Approximate values from a learned model for real and hypothetical materials (not calculations):

ML-HSE06 run on MgCdSb₄ (C222₁) finished: predicted lowest direct bandgap = 1.12 eV
ML-r2SCAN+rVV10 run on RbBa₂Sr₂Ca₂H₅S₄ (I4/mmm) finished: predicted lowest direct bandgap = 2.82 eV
ML-r2SCAN+rVV10 run on AgAuS (Cmcm) finished: predicted lowest direct bandgap = 1.07 eV
ML-r2SCANh run on CaSn₂Cr(SO₄)₆ (R3) finished: predicted lowest direct bandgap = 1.83 eV
ML-HSE06 run on YZnAsS (R-3m) finished: predicted lowest direct bandgap = 1.63 eV
ML-r2SCAN+rVV10 run on V₃Ge₂Se₂S₁₄ (Ama2) finished: predicted lowest direct bandgap = 0.91 eV
ML-r2SCAN+U run on Ga2Mo3O12 (R-3c) finished: predicted lowest direct bandgap = 4.28 eV
ML-r²SCAN run on CsGa₃F₁₀ (Fm3̄m) finished: predicted lowest direct bandgap = 6.37 eV
ML-r²SCAN run on Ca9Ir4AuO22 (P21/c) finished: predicted lowest direct bandgap = 0.36 eV
ML-HSE06 run on Sr₂Sn₂S₅ (C2) finished: predicted lowest direct bandgap = 2.34 eV
ML-HSE06 run on Co₂OF₈ (P1) finished: predicted lowest direct bandgap = 2.38 eV
ML-HSE06 run on HfTa₂MoO₁₀ (Pmn2₁) finished: predicted lowest direct bandgap = 3.95 eV
ML-HSE06 run on KSbN₂ (Pbca) finished: predicted lowest direct bandgap = 2.65 eV
ML-r²SCAN run on LiSc(BF4)4 (Ccc2) finished: predicted lowest direct bandgap = 6.97 eV
ML-r2SCAN+U run on Li4Co3Ti3Ta2O16 (Cm) finished: predicted lowest direct bandgap = 2.15 eV
ML-r²SCAN run on MgTi5O11 (Pnma) finished: predicted lowest direct bandgap = 3.21 eV
ML-r²SCAN run on CaY(SeO₃)₂Cl (Cmc2₁) finished: predicted lowest direct bandgap = 4.56 eV
ML-r²SCAN run on Mg₁₀Mn₂Ge₂Se₁₃S (P1̄) finished: predicted lowest direct bandgap = 1.57 eV
ML-r2SCAN+rVV10 run on Cs2CaMgBi2 (P-4m2) finished: predicted lowest direct bandgap = 1.12 eV
ML-HSE06 run on LiZnBeAlSe4 (Pc) finished: predicted lowest direct bandgap = 3.84 eV
ML-r2SCAN+U run on Ce₂FeUO₆ (P1̄) finished: predicted lowest direct bandgap = 0.88 eV
ML-r²SCAN run on GaCoVO₅ (P1) finished: predicted lowest direct bandgap = 1.24 eV
ML-HSE06 run on K2HgO2 (I-42d) finished: predicted lowest direct bandgap = 3.58 eV
ML-r2SCAN+U run on FrSrCrF6 (Imma) finished: predicted lowest direct bandgap = 3.52 eV